- S₆Sc₂TeTl₂ [#12]: ML-HSE06 with spin-orbit coupling estimated energy band gap 1.61 eV
- amorphous S-Sb-P (10 at.% Sb and 7 at.% P, balance S): ML-DFT (r2SCAN) (remark: a learned potential made the glass) static dielectric constant 7.9
- a-Al₂O₃ with a WPt metal gate: ML-DFT (r2SCAN) (remark: a learned potential made the glass; this method failed a lab check) effective work function of the metal on the dielectric 4.75 eV
- Pd3VTe4 [R3m]: ML-r²SCAN+rVV10 bulk modulus B_0 44.2 GPa
- hexagonal MoS₂(0001) on hexagonal C(0001): ML-r²SCAN+rVV10 (remark: this method failed a lab check) work of separation per unit area 0.34 J m-2
- amorphous zinc indium aluminum oxide (In/(Zn+In+Al) = 0.38, Al/(Zn+In+Al) = 0.19): ML-r²SCAN+rVV10 (remark: a learned potential made the glass) Young modulus 104 GPa
- body-centered cubic molybdenum, isolated Al impurity: ML-DFT (r2SCAN) solution energy E_sol (elemental solute reference) -0.65 eV
- Rh5VAs [P4/mmm], (110) surface: ML-DFT (r2SCAN) E_surf 2.10 J m-2
- AsHBr2 [P-43m]: ML-hybrid DFT (HSE06) electronic dielectric constant 4.20
- Al₂Ga₂Y₃ [#71]: ML-DFT (r2SCAN) bulk resistivity at room temperature 50 uOhm cm
- La₅Mo₂O₁₂ [#31]: ML-hybrid DFT (HSE06) electronic dielectric constant 4.52
- Pt(100) on tetragonal YSi₂(001), lattice match 3: ML-r²SCAN+rVV10 (remark: this method failed a lab check) work of separation per unit area 5.68 J m-2